Estimates, from a fitted model

Columns: ML-estimated C11 [GPa]; ML-estimated formation enthalpy [eV/atom]; ML-estimated average volume per atom [Å^3]; ML-estimated Debye temperature [kelvins]
Br2 K1 Rb1, 34.1, -2.0, 38.7, 149
Si0.51Ge0.49C, 450, -0.10, 11.20, 863
Cu0.8Au0.2, 188, -0.05, 12.85, 289
Fe0.98Mg0.02CO3, 227, -1.6, 9.76, 520
Bi1 Cl6 Cs2 Cu1 (#225), 42.3, -1.5, 30.2, 168
Pr0.05Y0.95, 72, -0.07, 33.2, 231
F3 H1 Zn1, 107, -2.3, 10.03, 408
B1 In4 P5 (#216), 113, -0.25, 22.1, 330
Au1 Nd1 Pb1, 125, -0.75, 26.1, 196
Ca2 Cl2 F5 Tl1, 80, -2.9, 17.80, 251
N1 Ru1, 461, 0.08, 9.97, 488